Rough figures, taken from calculations and perturbed at random.

This section concerns a complex of a Ga-for-Al substitution and a Sc-for-Al substitution in AlN, whose lowest energy found relative to the nearest pair (charge 0, 4.37 Å apart) in approximate r²SCAN is about 0.3 eV.
Approximate r2SCAN (VASP, unrelaxed) segregation energy from the bulk for an amorphous Zr0.50Si0.50 contact on Si (sample 2) with Sb at void site 2 of the film, next to 4 Zr and 5 Si atoms: about 1.94 eV.
In this work, the migration barrier (in all three dimensions) for Pd_i diffusion in AlAs (net charge 0) (remark: The lowest form's or the saddle's largest moves, in the smaller cell and then in HSE06, add up to over 0.8 Å, so HSE06's value is less sure) at the approximate r²SCAN level is about 0.46 eV.
The entry for substitutional N on the As site at the In0.25Ga0.75As/GaAs(001) interface (1.56×10¹⁴/cm²) records the approximate HSE segregation energy (from the interior of In0.25Ga0.75As) as about 0.06 eV.
With exchange and correlation described by approximate r2SCAN with HSE06 band edges, the hole barrier for FeAl on AlP(110) (remark: this method failed a lab check: a barrier's change between two contacts on one III–V crystal; this method failed a lab check: a barrier's change between two nitrides or other such compounds on Si or Ge) is 1.85 eV.
For the vacancy formation energy of the Pd–vacancy pair moving on the Cu sublattice in Cu, approximate r²SCAN yields 0.99 eV.
